# Approximate values from a learned model for possibly hypothetical materials

Mn6CoRh5 [No. 71] by ML-DFT (r2SCAN) -> maximum local magnetic moment 3.7 Bohr magnetons